Estimates, from a fitted model

Columns: ML-estimated highest optical mode frequency [wavenumbers]; ML-estimated volume per atom V₀ [Å^3]; ML-estimated formation enthalpy [eV/atom]; ML-estimated Debye temperature Θ_D [kelvin]; ML-estimated hardness [HV]
PtKRbC2 = 1800 25.1 -0.14 211 269
Co3CdPO8 = 980 11.31 -1.67 431 831
NaCsF3 = 390 18.18 -2.51 211 128
Pr0.6Nd0.4OF = 530 14.93 -4.11 377 564
BaHf0.5Sn0.5O3 = 760 14.25 -3.17 490 987
In0.34Al0.66As = 370 24.3 -0.50 322 495
Cu2FeSbO6 = 700 10.66 -1.33 484 876
Ge2H2O3 = 2100 13.27 -1.19 281 220
MnTe0.7S0.3 = 290 24.9 -0.66 197 154
CoS3Br = 470 21.5 -0.39 218 248
CaTe0.74Ir0.26O3 = 760 14.93 -2.10 313 517
Ge2Pt3S8 = 430 20.8 -0.45 217 299
K2CoW2O8 = 960 15.18 -2.17 294 446
Fe4Ba6B14O33 = 1500 11.93 -2.73 396 669
GaLiO3 = 820 9.67 -1.76 538 590
Y2Pr6Ge7O26 = 840 13.82 -2.97 419 748
HgCs2GeTe4 = 240 39.1 -0.63 112 89
VGaO4 = 990 11.91 -2.29 514 831
BiAl2O2 = 750 15.95 -2.11 293 609
As5BrO7 = 800 17.11 -1.27 240 163
ZnGeO3 = 720 10.09 -1.94 491 1002
Yb3Mo(ClS2)3 = 460 22.8 -1.76 225 262
Rh2Se3 = 280 17.83 -0.46 302 530
Ba0.02Cd0.98Ga2Se4 = 260 25.6 -0.76 223 248
RuHo6O12 (R-3) = 720 13.24 -3.38 391 1039
PdK2I6 = 200 38.0 -0.83 110 61
LiPOF4 (P21/c) = 1100 12.37 -2.93 324 197
AuS2Br = 420 24.8 -0.07 142 101
DySnGe0.9P0.1 = 240 23.0 -0.70 256 298
CoH2MoO5 = 2300 11.08 -1.52 354 353
LiSO4 = 1200 12.15 -1.74 378 192
CsRb0.09Tl0.81Br3 (Fm-3m) = 170 39.2 -1.33 109 53